β′-TaRu(110) grown on monoclinic scandium tantalate (010); ML-r²SCAN+rVV10 (remark: this method failed a lab check); work of interfacial separation: 2.0 J/m2
R3m CsGeI3(11-20) on Fddd Cu2SO4(011); ML-r²SCAN+rVV10 (remark: this method failed a lab check); work of interfacial separation: 0.4 J/m2
bcc lithium(100) grown on hexagonal molybdenum disulfide (0001); ML-r²SCAN+rVV10 (remark: this method failed a lab check); work of interfacial separation: 1.0 J/m2
fluorite calcium fluoride (111) grown on tetragonal zirconium silicon selenide (001); ML-r²SCAN+rVV10 (remark: this method failed a lab check); work of interfacial separation: 0.3 J/m2
tetragonal manganese aluminum (201) grown on orthorhombic perovskite sodium magnesium fluoride (010); ML-r²SCAN+rVV10 (remark: this method failed a lab check); work of interfacial separation: 0.7 J/m2
tetragonal Sr4P2O(101) grown on cubic LaMg2(111), lattice match 2; ML-r²SCAN+rVV10 (remark: this method failed a lab check); work of interfacial separation: 1.2 J/m2
tetragonal copper(I) sulfide (100) grown on cubic LaPt2(111), lattice match 2; ML-r²SCAN+rVV10 (remark: this method failed a lab check); work of interfacial separation: 2.4 J/m2
tetragonal zirconium dihydride (112) grown on orthorhombic Sr3As4(010); ML-r²SCAN+rVV10 (remark: this method failed a lab check); work of interfacial separation: 1.3 J/m2
Pnnm OsSb2(110) on P42/mnm NiF2(100); ML-r²SCAN+rVV10 (remark: this method failed a lab check); work of interfacial separation: 0.7 J/m2
monoclinic zirconium tritelluride (001) grown on chalcopyrite copper indium telluride (001); ML-r²SCAN+rVV10 (remark: this method failed a lab check); work of interfacial separation: 0.2 J/m2
Fm-3m Co2FeGa(100) on P63/mmc MoS2(0001), fit 2; ML-r²SCAN+rVV10 (remark: this method failed a lab check); work of interfacial separation: 1.6 J/m2
fcc gold(111) grown on rhombohedral RbDyS2(0001), lattice match 2; ML-r²SCAN+rVV10 (remark: this method failed a lab check); work of interfacial separation: 0.4 J/m2